# Values estimated by a neural network for real and hypothetical materials

* double perovskite Ca₃TeO₆, antimony-for-tellurium substitution (Sb_Te): ML-DD-RSH-CAM (remark: further charges may be stable) (0/+1) CTL below the CBM 5.38 eV
* RaSi2O2N2 [Pbcn], N vacancy: ML-r2SCAN with HSE06 band edges (remark: further charges may be stable) (0/+1) CTL below the CBM 0.87 eV
* Ba2GeO4 [Pnma], C on O's site: ML-r2SCAN with HSE06 band edges (remark: further charges may be stable) (0/+1) CTL below the CBM 2.64 eV
* Al1 P3 Si1 [Pnma], oxygen-for-phosphorus substitution (O_P): ML-DD-RSH-CAM (remark: further charges may be stable) (0/+1) CTL below the CBM 0.01 eV
* B1 F2 Ga1 O3 Sr1 [P6₃/m], oxygen antisite on the fluorine site (O_F): ML-r2SCAN with HSE06 band edges (remark: further charges may be stable) (0/+1) CTL below the CBM 5.65 eV
* O3 Sn1 Zn1 [R3̄], hydrogen at an interstitial site (Hᵢ): ML-HSE06 (remark: further charges may be stable) (0/+1) CTL below the CBM 0.00 eV
* O26 Si4 Sr3 Ta6 [P6̄2m], samarium-for-strontium substitution (Sm_Sr): ML-HSE06 (remark: further charges may be stable; 4f levels left out) (0/+1) CTL below the CBM 0.01 eV
* La2 S2 Se1 [Immm], yttrium-for-lanthanum substitution (Y_La): ML-r2SCAN with HSE06 band edges (remark: further charges may be stable) (0/+1) CTL below the CBM 2.78 eV
* Al1 As2 K3 [P1̄], cobalt-for-aluminum substitution (Co_Al): ML-r2SCAN+rVV10 with HSE06 band edges (remark: further charges may be stable) (0/+1) CTL below the CBM 0.86 eV
* As2 Mg1 Si1 [I4̄2d], interstitial arsenic (Asᵢ): ML-HSE06 (remark: further charges may be stable) (0/+1) CTL below the CBM 1.04 eV
* MoTe2 [P-6m2], F on Te's site: ML-r2SCAN+rVV10 with HSE06 band edges (remark: further charges may be stable) (0/+1) CTL below the CBM 0.70 eV
* S2 Sb1 Tl1 [R3̄], copper-for-thallium substitution (Cu_Tl): ML-r2SCAN with HSE06 band edges (remark: further charges may be stable) (0/+1) CTL below the CBM 1.49 eV
* Bi2Te3 [C2/m], Te on Bi's site: ML-HSE06 (remark: further charges may be stable) (0/+1) CTL below the CBM 0.02 eV
* Ga2 O4 Sr1 [P2₁/c], fluorine-for-oxygen substitution (F_O): ML-r2SCAN with HSE06 band edges (remark: further charges may be stable) (0/+1) CTL below the CBM 0.71 eV
* N4 Si3 [P31c], boron-for-silicon substitution (B_Si): ML-HSE06 (remark: further charges may be stable) (0/+1) CTL below the CBM 5.97 eV
* Al11 N1 O15 [P1], aluminum antisite on the nitrogen site (Al_N): ML-HSE06 (remark: further charges may be stable) (0/+1) CTL below the CBM 0.92 eV